ML estimates for known or invented materials (not simulated directly).

- chalcopyrite magnesium germanium arsenide, Dy substituting for Ge: an ML model of the study of a defect (r2SCAN, against HSE06's band edges, with one trapped carrier's self-interaction removed) (remark: further charges may be stable) formation energy of the defect with the Fermi level at mid-gap, under growth conditions that favour it 2.3 eV
- a-Si$_{0.83}$C$_{0.09}$H$_{0.08}$ (mass density 2.818 g cm⁻³): ML-r2SCAN+rVV10 (remark: a learned potential made the glass) elastic modulus 160 GPa